Values estimated by a neural network for materials that may not exist

Formula	Space group	System	Theory	Remark	Result
Ca2BiO2(AsO4)	Cmc21	Se dopant on an As site	ML-r²SCAN with HSE06 band edges	further charges may be stable	transition level above valence band (+1/0) 2.65 eV
Ba9Ca3As4P4	Cmmm	(110) surface, from the bulk band edges	ML-r²SCAN+rVV10	-	ionization energy 2.64 eV
LaAlN2	P212121	-	ML-r2SCAN	without LO-TO splitting	top optical phonon 762 cm-1
SiGe (Ge content 25%)/SiGe (Ge content 37.5%) interface, pseudomorphic on Ge(001)	-	-	ML-HSE06+SOC	this method failed a lab check	electron barrier from the first layer into the second 0.12 eV
(1 1 2)-oriented Ba2AuH2 surface	P4/mnc	-	ML-r²SCAN+rVV10	-	surface energy 0.52 J/m2
Ba4MnH10	Cmmm	-	ML-r2SCAN	-	shear modulus 19.6 GPa
MnNi6Ga5	Cmmm	-	ML-r2SCAN	-	bulk modulus 172 GPa
FeAl2S4 (iron thioaluminate)	I-42m	-	ML-r2SCAN	without LO-TO splitting	top optical phonon 457 cm-1